Estimates, from a fitted model

For each compound: ML-estimated band gap [electronvolts]; ML-estimated Vickers hardness H_V [GPa]; ML-estimated atomic volume [Å^3]; ML-estimated Debye temperature Θ_D [kelvin]; ML-estimated Young modulus [GPa]
RbSn0.8Ge0.2Cl3 | 3.15, 0.64, 31.8, 157, 19.2
Tl4CS3 | 1.62, 0.61, 25.5, 115, 21.2
ClGa6O10Rb3 | 4.70, 4.70, 16.69, 343, 79
CaTm2O4 | 5.58, 7.3, 13.55, 410, 171
Rb0.08K0.92InTe2O6 | 4.01, 3.19, 16.26, 262, 57
Rb2Te3S4 | 1.82, 0.91, 31.7, 160, 23.3
RbGeP | 1.23, 3.03, 27.8, 259, 49.6
CsFeO2 | 3.10, 2.51, 18.61, 283, 64
KAl0.19Te1.81O6 | 1.92, 5.1, 14.37, 368, 114
AgSbTe2Ir3S6 | 0.79, 3.70, 20.5, 232, 84
CsK2P | 1.14, 0.78, 35.0, 169, 18.8
Al0.8Fe0.2VTe2O8 (P21/c) | 2.30, 5.5, 13.19, 375, 89
Zn3AsN | 0.83, 4.64, 14.75, 345, 130
LiLaSn3S8 | 1.65, 2.47, 22.6, 268, 61
chromium selenide bromide (Pmmn) | 1.34, 2.06, 23.6, 210, 39.5
K0.776Rb0.024Fe1.6Se2 | 0.59, 1.40, 24.4, 180, 28.5